Values estimated by a neural network for possibly hypothetical materials (not first-principles results).

- PbTe (space group Fm$\bar{3}$m), N$_{\mathrm{Te}}$: ML-r2SCAN+rVV10 with HSE06 band edges (remark: further charges may be stable) (0/-1) defect level below the bottom of the conduction band 1.1 eV